Estimates from a network trained on simulations (not first-principles results).

Within ML-HSE06+D3, YSb3Te6 (R3m, No. 160) is found to have an estimated band gap Eg of 0.71 eV.
Within ML-r2SCAN+rVV10, La4PCSe2 (Cmcm) is found to have a formation enthalpy of -1.65 eV per atom.
Within ML-r2SCAN+rVV10, amorphous Se54Sb22Ge13Al11 (remark: a learned potential made the glass) is found to have a formation energy E_f of -0.33 eV per atom.
Within ML-r2SCAN+rVV10, amorphous Hf49Si27Al17Ta7 oxide (remark: a learned potential made the glass) is found to have an elastic modulus of 114 GPa.